# Learned estimates of DFT results for known or invented materials

[ML-r2SCAN+rVV10] Zn(0001) on Ni2B(101) (CuAl2 structure) (remark: this method failed a lab check): separation work = 2.95 J m-2
[ML-r2SCAN+rVV10] Pt(111) on a LaInO3(100) substrate (remark: this method failed a lab check): separation work = 1.67 J m-2
[ML-r2SCAN+rVV10] AgMg(110) on a W-terminated W2B(001) substrate (remark: this method failed a lab check): separation work = 3.08 J m-2
[ML-r2SCAN+rVV10] TiAl(101) on a Pd2Si(0001) substrate (remark: this method failed a lab check): separation work = 3.26 J m-2
[ML-r2SCAN+rVV10] Tl(0001) on a ZrN(110) substrate (remark: this method failed a lab check): separation work = 1.67 J m-2
[ML-r2SCAN+rVV10] CuAu(101) on Mo-ended SrMoO3(001) (cubic perovskite structure) (remark: this method failed a lab check): separation work = 1.60 J m-2
[ML-r2SCAN+rVV10] Ni(001) on a WSi2(101) substrate (remark: this method failed a lab check): separation work = 4.51 J m-2
[ML-r2SCAN+rVV10] In(101) on a β-silicon nitride-type Si3N4(0001) substrate (remark: this method failed a lab check): separation work = 0.91 J m-2
[ML-r2SCAN+rVV10] AgMg(110) on PdCoO2(01−12) (delafossite structure) (remark: this method failed a lab check): separation work = 2.25 J m-2
[ML-r2SCAN+rVV10] Re(0001) on a TeO2(101) substrate (remark: this method failed a lab check): separation work = 1.72 J m-2
[ML-r2SCAN+rVV10] Al(111) on a MoB2(01−12) substrate (remark: this method failed a lab check): separation work = 3.09 J m-2
[ML-r2SCAN+rVV10] Bi(0001) on WC-ended W2C(110) (ζ-Fe2N structure) (remark: this method failed a lab check): separation work = 1.62 J m-2
[ML-r2SCAN+rVV10] Cu3Au(111) on TiSi2(001) (C54 structure) (remark: this method failed a lab check): separation work = 2.93 J m-2
[ML-r2SCAN+rVV10] Rh(111) on V-ended SrVO3(001) (cubic perovskite structure) (remark: this method failed a lab check): separation work = 1.93 J m-2
[ML-r2SCAN+rVV10] AgMg(110) on a corundum-type In2O3(01−12) substrate (remark: this method failed a lab check): separation work = 1.93 J m-2
[ML-r2SCAN+rVV10] Cu(111) on ZrC(001) (rock salt structure) (remark: this method failed a lab check): separation work = 2.46 J m-2
[ML-r2SCAN+rVV10] AgMg(110) on a rock salt-type TaN(001) substrate (remark: this method failed a lab check): separation work = 1.75 J m-2
[ML-r2SCAN+rVV10] Ti(0001) on a PtCoO2(01−12) substrate (remark: this method failed a lab check): separation work = 5.10 J m-2
[ML-r2SCAN+rVV10] Ag(001) on an OsO2(110) substrate (remark: this method failed a lab check): separation work = 1.53 J m-2
[ML-r2SCAN+rVV10] Tl(0001) on a MgGa2O4(001) substrate (remark: this method failed a lab check): separation work = 0.50 J m-2
[ML-r2SCAN+rVV10] NiAl(110) on a VSi2(0001) substrate (remark: this method failed a lab check): separation work = 3.37 J m-2
[ML-r2SCAN+rVV10] Cu(001) on an Al-terminated Ta2AlC(0001) substrate (remark: this method failed a lab check): separation work = 3.73 J m-2
[ML-r2SCAN+rVV10] Sr(111) on a BaWO4(001) substrate (remark: this method failed a lab check): separation work = 0.70 J m-2
[ML-r2SCAN+rVV10] Pd(111) on KBr(110) (rock salt structure) (remark: this method failed a lab check): separation work = 0.66 J m-2